Machine-learning estimates, not calculations

ML-predicted HSE06 predicts that Nb substituting for La beside a B atom occupying an Al site in rhombohedral LaAlO3 (remark: shallow levels aren't counted) has a thermodynamic charge transition level (+1/0) from the valence band of 3.99 eV.
ML-estimated HSE06 gives a nearest-neighbor pair of a F interstitial and a C vacancy in 4H-SiC (remark: shallow levels aren't counted) an energy of the +3/+2 transition above the valence band top of 0.43 eV.
ML-estimated HSE06 gives a complex of germanium replacing an indium atom and selenium on the phosphorus site in ZB InP a fixed-charge binding energy (q = 0) of -0.37 eV.
surrogate HSE06 gives interstitial Cr paired with a N interstitial in wurtzite GaN in P63mc a binding energy (positive if they attract) (Cr_i(+2) + N_i(+1) → Cr_i–N_i(+3)) of 0.26 eV.
ML-estimated HSE06 predicts that In on Mo's site next to interstitial C in bulk 2H-MoS2 (remark: shallow levels aren't counted) has a ε(+1/0) − E_V of 0.1 eV.
ML-estimated HSE06 gives a complex of As substituting for B and In in place of one B atom in cubic BAs a binding energy (positive if they attract) (between neutral defects) of 0 eV.
ML-HSE06 gives the Nb_Zn substitutional defect paired with Li occupying one In site at nearest-neighbour distance in crystalline InGaZnO4, with Ga and Zn ordered in rows (remark: shallow levels aren't counted) a thermodynamic +1/0 level above the valence band of 2.78 eV.
surrogate HSE06 gives B at a site normally held by Hf with W substituting for Hf as its nearest neighbour in monoclinic HfO2 (remark: shallow levels aren't counted) a thermodynamic +3/+2 level above the valence band of 0.23 eV.
ML-HSE06 predicts that Zr on B's site next to interstitial N in bulk hexagonal BN (remark: shallow levels aren't counted) has a transition level above valence band (0/-1) of 3.45 eV.
ML-predicted HSE06 gives a complex of substitutional K on the Mg sublattice and Zr substituting for Mg in rock-salt MgO (remark: shallow levels aren't counted) a 0/-1 ionization level above the VBM of 5.93 eV.
surrogate HSE06 gives the first-neighbour pair formed by C substituting for Zr and the O vacancy in baddeleyite (ZrO2) a pair binding energy for a Fermi level at the host's own trapped hole's level of 0.58 eV.
ML-estimated HSE06 gives the 1NN complex of one Ga atom in place of a host Ge atom with one As atom in place of a host Ge atom in zinc-blende SiGe in F-43m (an ordered alloy) a binding energy evaluated at mid-gap of 0.34 eV.
estimated HSE06 predicts that Mn at an interstitial site next to a single Te atom replacing Si in c-Si (remark: shallow levels aren't counted) has a +1/0 charge-state transition energy above the VBM of 1.13 eV.
ML-estimated HSE06 predicts that a single Mn atom replacing In immediately neighbouring Mo on the In sublattice in bixbyite In2O3 has a binding energy (positive if they attract) (Mn_In(0) + Mo_In(+2) → Mn_In–Mo_In(+2)) of 0.23 eV.
surrogate r2SCAN predicts that diffusing Te interstitials in charge state 0 in wurtzite ZnO has a migration enthalpy of 0.72 eV.
surrogate HSE06 predicts that interstitial Li next to interstitial Na in α-quartz SiO2 has an association energy for Li_i(-1) + Na_i(+1) → Li_i–Na_i(0) of 2.18 eV.
ML-HSE06 gives substitutional sodium on the tungsten sublattice paired with silicon in place of one sulfur atom in tungstenite (WS2) in P63/mmc a binding energy of the complex formed via Na_W(-2) + Si_S(-1) → Na_W–Si_S(-3) of 0.17 eV.
ML-predicted r2SCAN gives Co interstitial, q = 0 in ZnSe in F-43m (zinc-blende) an energy barrier for diffusion (excluding formation) of 0.26 eV.
ML-HSE06 predicts that a single Sr atom replacing Al directly beside Nb occupying one Al site in α-Al2O3 (remark: shallow levels aren't counted) has a +2/+1 level, VBM-referenced of 0.43 eV.
surrogate HSE06 gives interstitial Cu and Zr substituting for Ga side by side in beta-Ga2O3 a binding energy evaluated at the host's own trapped hole's level of -0.74 eV.
estimated r2SCAN gives Lu atom at an interstitial site in charge state +3 in orthorhombic Si2N2O a migration enthalpy of 1.4 eV.
ML-estimated HSE06 predicts that vacancy-mediated Si diffusion in CaF2 in Fm-3m (fluorite-type, on Ca's site, paired with a vacancy of Ca, charge 0) has a migration barrier of 1.95 eV.
surrogate HSE06 predicts that In at a site normally held by Ga next to Re on the In sublattice in CuAu-I ordered InGaAs2 in P-4m2 (an ordered alloy) (remark: shallow levels aren't counted) has a thermodynamic charge transition level (+2/+1) from the valence band of 0.1 eV.
surrogate r2SCAN predicts that the Sr_Al-V_Al pair in fcc Al has a hopping barrier for long-range diffusion of 1.59 eV.
ML-HSE06 gives P on Zr's site next to interstitial Fe in HfZrO4 in Pc (an ordered alloy) (remark: shallow levels aren't counted) a thermodynamic +3/+2 level above the valence band of 2.59 eV.
ML-predicted HSE06 gives the +3 state of interstitial In in GeO2 (rutile) a rate-limiting migration barrier of 0.58 eV.
ML-estimated HSE06 predicts that the Ni_La-S_O complex in A-La2O3 has a binding energy evaluated at mid-gap of 1.23 eV.
surrogate HSE06 predicts that the C interstitial with one Cu atom in place of a host Ti atom as its nearest neighbour in anatase TiO2 (remark: shallow levels aren't counted) has a position of the +3/+1 level above the VBM of 1.34 eV.
surrogate HSE06 predicts that As on N's site next to Ba on Si's site in β-Si3N4 (remark: shallow levels aren't counted) has a (+1/0) level measured from the valence band maximum of 1.38 eV.
ML-HSE06 gives the Ge interstitial with charge +4 in zinc-blende GaP an activation energy for migration of 1.94 eV.
ML-estimated HSE06 gives the nearest-neighbour configuration of the Sn_C substitutional defect and the Ni interstitial in C in Fd-3m a binding energy (positive if they attract) (Sn_C(0) + Ni_i(-1) → Sn_C–Ni_i(-1)) of 1.01 eV.
ML-estimated HSE06 predicts that substitutional phosphorus on the oxygen sublattice beside germanium at a hafnium site in HfSiO4 in I41/amd has a binding energy of the -3 complex of 0.11 eV.